# Properties predicted by machine learning

Ba2Ca3Zn2 (space group Cmmm) by ML-DFT (r2SCAN) -> heat of formation -0.09 eV per atom